Estimates, from a fitted model

# ML-estimated compression modulus [GPa]; ML-estimated volume per atom [Å³]; ML-estimated melting temperature [K]; ML-estimated ΔH_f [eV/atom]
B₂CMo₂ 299 9.59 2607 -0.43
Al₂Ba₃Ge₃O₁₂ 93 14.82 1804 -2.9
La₂Mg₃Si 48.0 26.5 1212 -0.39
MnFe2Se4 34.5 19.18 1073 -0.48
Ce0.88Hf0.12O2 202 13.31 2698 -3.8
La₂O₅S₂Ti₂ 112 15.85 1887 -3.2
GeO₆Rb₅Sc 45.8 19.72 1237 -2.2
ORe₂ 340 12.32 2393 -0.51
Ba₂Cu₂NiO₂Ti₂ (#139) 76 18.11 1433 -1.3
Mg₀.₈₃Zn₀.₁₇O 159 9.40 2462 -2.9
AsPdTe3 35.9 26.5 777 -0.18
Cs₄GeHg₆Se₁₀ 21.6 32.5 928 -0.68
Ni₀.₆₃Ir₀.₃₇ 253 12.22 1779 0.01
B₆Cd₄O₁₂Se 156 10.92 1535 -2.2
Co₂O₈Os₃ 218 10.67 1548 -1.1
BaO₃P 57 16.57 1618 -3.1
AgCuGe 102 15.47 824 0.05
SrSeWO5F2 43.7 14.34 994 -2.3
FeSiV 187 12.26 1816 -0.51
Fe0.1C0.9 166 8.73 1749 0.21
Cr₂Ho₂S₇Zn 85 19.62 1575 -1.5
BaH₃Na 26.9 16.19 986 -0.51
Al₉BaO₂ 77 17.93 1371 -0.8
Al₃.₆Fe₀.₄SiC₄ 180 11.12 2007 -0.26
Ti₀.₅₅V₀.₄₅ 122 15.84 1565 -0.01
Ta0.04V0.96Fe1.1Sb 119 16.18 1560 -0.22
CaGe₂O₆Sn 80 13.80 1289 -2.1
SrPdSi2O6 84 13.07 1558 -2.8
KNdO₆Si₂ 70 14.27 1601 -3.3
BaNiAsF 64 19.76 1374 -2.0
Ca₄H₂C₂O₉ 62 11.63 1352 -2.5
Nb₃P₅ 177 15.82 1881 -0.8